In place of calculations or measurements, all entries below give a machine-learned model's estimate of what the named method would yield. Some random noise has been added.

Estimated segregation energy (negative when the best interface site is more stable than a site inside the semiconductor) for Mg occupying one Si site sitting between the PdGe film and the Si(001) surface (remark: an idealized interface) (surrogate r²SCAN): -2.8 eV.
With surrogate r²SCAN, the segregation energy for an extra Hf atom between lattice sites at the interface of Si(001) with an overlayer of Lu (hcp) (remark: an idealized interface) is -3.06 eV.
In the case of one O atom in an interstitial position in the interfacial region of Lu3Si5/Ge(110) (remark: an idealized interface), the energy of segregation (dopant at the optimal interface site minus dopant in the semiconductor) from surrogate r²SCAN is about -4.0 eV.
System: the Ta2Si (CuAl2 type)/Si(001) heterointerface hosting vanadium at an interstitial site (remark: an idealized interface); functional: surrogate r²SCAN; dopant segregation energy (best interface site relative to the semiconductor interior, negative if the interface is preferred): -2.48 eV.
For an extra Cu atom between lattice sites at an interface site in the Mo3Si/Ge(001) stack (remark: an idealized interface), the segregation energy per atom (most stable interface position minus a position inside the semiconductor) at the surrogate r²SCAN level of theory is -1.8 eV.
With the surrogate r²SCAN functional, the interface segregation energy for C on the Si sublattice at an interface site in the V5Si3 (relaxed from COD 1539602)/SiGe(001) stack (remark: an idealized interface) works out to about -1.9 eV.
